Throughout this document, values are a machine-learned model's estimates of what the named functional would produce, not calculations or measurements. Some random noise has been added.

With surrogate DFT-HSE06, the pairing energy (positive if bound) for neutral pair from neutral constituents for the germanium-chlorine pair (Ge_Zr–Cl_O) in zircon (ZrSiO4) is 1.9 eV.
For an overlayer of Ni(111) on ZrO2(100) (polar orthorhombic hafnia type) with carbon at 6.5 atoms per nm² at the buried interface (remark: this method failed a lab check: a work of adhesion's change between two substrates), the separation energy per unit area (after relaxation, impurity kept on the side that minimizes the energy) expected from surrogate r²SCAN+rVV10 is about 1.46 J/m2.
The relaxed interfacial work of separation for an overlayer of Cu(111) on TiSi-ended Mn5Si3-structured Ti5Si3(0001) with 0.44 ML of boron at the buried interface (remark: this method has passed no lab check, and failed one on pairs that react), according to surrogate r²SCAN+rVV10, is 4.1 J/m2.
With surrogate DFT-r2SCAN, the energy of segregation (dopant at the optimal interface site minus dopant in the semiconductor) for cobalt at an interstitial site placed at the Re-on-Ge(110) interface (remark: an idealized interface) is -2.59 eV.
Result for K(110) on Ta-ended TaN(0001) (tungsten carbide type) with titanium at 5.0 atoms per nm² between them (remark: this method has passed no lab check, and failed one on pairs that react), surrogate r²SCAN+rVV10 level, work of separation (relaxed separated slabs minus the joined interface, per unit area, with the impurity on its preferred side): 1.0 J/m2.
If surrogate DFT-HSE06 is used for a nearest-neighbor Fe_i–Pt_i pair in β-trisilicon tetranitride, the resulting pairing energy for neutral defects (energy released on pairing) is 1.71 eV.
Within the surrogate DFT-HSE06 approximation, the binding energy (positive if they attract) (between neutral defects) for titanium-site silicon paired with vanadium at an interstitial site in anatase (titania) takes the value about 0.7 eV.
Property: pair binding energy (energy cost of separating the pair) for neutral pair from neutral constituents; system: S on O's site next to interstitial H in anatase TiO2 (I41/amd); surrogate DFT-HSE06 value: about 0.1 eV.
According to surrogate DFT-HSE06, the binding energy of the complex for neutral defects (positive if bound) for the Cr_Si-Zn_Si complex in diamond cubic silicon (Fd-3m) equals about 0.3 eV.
For the Zn(0001)/rhombohedral trifluoride-structured AlF3(11-20) interface after the addition of sulfur at a coverage of 0.38 ML (remark: not checked against measurements), the separation energy per unit area (after relaxation, impurity kept on the side that minimizes the energy) expected from surrogate DFT-r2SCAN is 0.25 J/m2.
We report the surrogate DFT-HSE06 E_bind for neutral pair from neutral constituents (energy cost of separating the pair) for a pair made of Cl replacing P and Cl replacing P (Cl_{P}–Cl_{P}) in ZB InP as about 0.3 eV.
We consider a complex of bismuth occupying one S site and a single silicon atom replacing S at nearest-neighbour separation in monolayer WS2, for which the surrogate DFT-HSE06 binding energy (separated minus paired, all defects neutral) is 0.90 eV.
Question: For the interface between Ir(111) and Pt-ended delafossite-structured PtCoO2(0001) containing 8.3 atoms/nm² of hydrogen (remark: this method has passed no lab check, and failed one on pairs that react), what is the work of adhesion (energy per area to part the interface into relaxed surfaces, leaving the impurity where the energy is lower) in surrogate r²SCAN+rVV10? Answer: 3.4 J/m2.
Checked the surrogate DFT-HSE06 association energy (positive = bound) for neutral pair from neutral constituents for the (Ag(Si) + Cu(i)) complex in zinc-blende SiGe (F-43m, cubic, ordered alloy) and got 1.7 eV.
At the surrogate r²SCAN+rVV10 level, the work of separation after relaxation for Cr(110) on HfO2(-111) (baddeleyite type) with titanium at an areal density of 11.5 nm^-2 where the two meet (remark: this method failed a lab check: a work of adhesion's change between two substrates) is 2.48 J/m2.
Going by surrogate DFT-HSE06, the neutral complex binding energy for the 1NN complex of one nitrogen atom adsorbed on the sheet with an adsorbed sulfur atom in monolayer WS2 should be 1.5 eV.
When the interface between CuZn(110) and rock salt-structured MgO(110) containing sulfur at 0.83 monolayer coverage (remark: this method failed a lab check: a work of adhesion's change between two substrates) is treated with surrogate r²SCAN+rVV10, the impurity-modified work of separation is about 0.9 J/m2.
